Estimates, from a fitted model

# ML-estimated fundamental band gap [eV]; ML-estimated thermal conductivity κ [W/(m K)]; ML-estimated average volume per atom [Å³]
Na4TiO4 (space group Cmcm) | 4.21 2.38 13.95
Bi₂Ge₃Se₆ | 0.57 0.75 25.3
As2S | 1.77 2.94 25.0
Ga₁.₀₁Cu₀.₂₇Se₂.₇₃ | 1.46 2.01 24.5
Sr₃FeRe₁.₉₆Cl₀.₀₄O₈.₅ (space group P6₃/mmc) | 0.37 2.40 12.71
Al₂SnGeS₆ | 2.25 1.24 23.1
CrBi8BrO13 | 2.22 0.93 16.56
BaB₀.₀₅Sc₀.₉₅AgS₃ | 2.21 1.02 22.4
LiAl₀.₃₃Te₁.₆₇O₆ | 3.47 6.2 11.18
YOAlS₂ | 3.51 2.69 17.05
Ba4Sb3Se8Br | 1.47 0.53 31.2
Cs₀.₉₉Na₀.₀₁YbS₂ | 2.80 1.52 28.0
AgHg₃AsS₆ | 1.79 0.400 23.1
Tl₆Ag₃SI₇ | 2.05 0.205 33.6
BaTa₂P₂O₁₁ | 4.03 2.75 14.31
Li₀.₁₇Ag₀.₈₃AlSe₂ | 2.64 0.66 23.7